Estimates, from a fitted model

Columns: ML-estimated band-gap energy [eV]; ML-estimated highest phonon frequency [cm⁻¹]
LiZnP0.08As0.92: 1.50, 357
CaGdFeO4: 2.40, 685
trigonal LaLiS2H2O9 (P3_221): 7.50, 2017
Sr(GaSe2)2: 2.93, 287
Li3BeB5O10: 6.97, 1560
BrOSn: 2.82, 604
Cs2(N3)I: 4.75, 1529
ZnSe0.87Te0.13: 2.39, 225
AgInSe1.7Te0.3: 1.11, 219
AlCoSm3O7: 2.89, 747
NaSb0.98Sc0.02Se2: 1.30, 217
K3As3GeTeSe6: 1.56, 312
CoInO3: 1.48, 655
Ba0.8Cu0.2F2: 3.95, 467
Ce0.9Pr0.1O2N0.0042: 3.10, 538
Zr10PH3O24: 5.10, 1489
Na2In2SnTe0.04S5.96: 2.63, 378
Zn0.01Ga0.99P0.99O0.01: 2.22, 387
AgClRh2S3: 1.06, 392
Tb2Ti3CaO10: 3.31, 807
Sn3ZnCs2O8: 3.65, 764
SmCsGeTe4: 1.11, 233
Cu0.1Ag0.9I: 2.69, 146
Cu1.18Ag0.82ZnSnSe4: 0.99, 238